Output of a DFT surrogate for known or invented materials (not calculations):

formula  functional  remark  material density [g/cm^3]
a-Bi18.2Te14.2Zr4O63.6  ML-r²SCAN+rVV10  a learned potential made the glass  6.97
amorphous germanium-selenium-sulfur (22 at.% Ge, 74 at.% Se and 4 at.% S)  ML-r²SCAN+rVV10  a learned potential made the glass  4.07
a-Al14Zr11.6Ta8.6O65.8  ML-r²SCAN+rVV10  a learned potential made the glass  5.54
amorphous gallium-tellurium-sulfur (25 at.% Ga, 70 at.% Te and 5 at.% S)  ML-r²SCAN+rVV10  a learned potential made the glass  5.35
a-Al18.2Zr13.8Ti4.4O63.6  ML-r²SCAN+rVV10  a learned potential made the glass  4.29
a-(Ge0.95Sn0.05)O2  ML-r²SCAN+rVV10  a learned potential made the glass  3.71
amorphous Bi64Al28Ge8 oxide  ML-r²SCAN+rVV10  a learned potential made the glass  7.13
amorphous aluminum-germanium-tellurium (24 at.% Al, 43 at.% Ge and 33 at.% Te)  ML-r²SCAN+rVV10  a learned potential made the glass  4.94
amorphous Nb55Ti22Ni15Al8 oxide  ML-r²SCAN+rVV10  a learned potential made the glass  4.36
a-W11.5Sn10.8In8.7O69  ML-r²SCAN+rVV10  a learned potential made the glass  6.58
a-Si19.1Mg14.8B5.5Ca3O44.4N13.2  ML-r²SCAN+rVV10  a learned potential made the glass  2.73
iron-zirconium-nickel-phosphorus amorphous alloy (56 at.% Fe, 27 at.% Zr, 5 at.% Ni and 12 at.% P)  ML-DFT (r2SCAN)  a learned potential made the glass  7.06
amorphous tin-tellurium-selenium (20 at.% Sn, 37 at.% Te and 43 at.% Se)  ML-r²SCAN+rVV10  a learned potential made the glass  5.22
amorphous Hf75N25 oxynitride with 35% N  ML-r²SCAN+rVV10  a learned potential made the glass  8.83
nickel-zirconium-titanium amorphous alloy (65 at.% Ni, 28 at.% Zr and 7 at.% Ti)  ML-DFT (r2SCAN)  a learned potential made the glass  7.92
a-Al23.5Ti13.8O62.8  ML-r²SCAN+rVV10  a learned potential made the glass  3.50